Estimated by a model fitted to DFT

surrogate HSE06 predicts that C on the N sublattice directly beside the Mn_Al substitutional defect in wurtzite AlN (P63mc) (remark: shallow levels aren't counted) has a 0/-1 level, VBM-referenced of 2.3 eV.

ML-HSE06 predicts that Sb on Si's site next to interstitial Co in silicon has an energy lowering upon pairing, Sb_Si(+1) + Co_i(+1) → Sb_Si–Co_i(+2) of -0.46 eV.

surrogate HSE06 gives interstitial C next to Cr at a site normally held by C in diamond an energy gain upon Cr_C(+1) + C_i(0) → Cr_C–C_i(+1) of 3.38 eV.

ML-estimated HSE06 predicts that I at a site normally held by N paired with the N_i defect at nearest-neighbour distance in β-Si3N4 (P63/m) (remark: shallow levels aren't counted) has a E_C − ε(-1/-2) of 1.07 eV.

ML-estimated HSE06 gives a complex of niobium substituting for gallium and phosphorus in place of one gallium atom in beta-Ga2O3 (C2/m) a binding energy (positive if they attract) (Nb_Ga(+2) + P_Ga(+2) → Nb_Ga–P_Ga(+4)) of -0.99 eV.

surrogate HSE06 predicts that the I_O substitutional defect directly beside the Li interstitial in wurtzite ZnO (P63mc) has a charge-neutral pair binding energy of -0.27 eV.

ML-estimated HSE06 gives an extra H atom between lattice sites adjacent to interstitial Mn in InGaZnO4 (P2/m) (an ordered alloy) (remark: shallow levels aren't counted) a transition level for +5/+4 relative to the VBM of 0.21 eV.

ML-predicted HSE06 gives the Al-on-Zr substitution in the first coordination shell of one In atom in place of a host Zr atom in monoclinic ZrO2 (remark: shallow levels aren't counted) a location of ε(0/-2) above the valence band edge of 1.51 eV.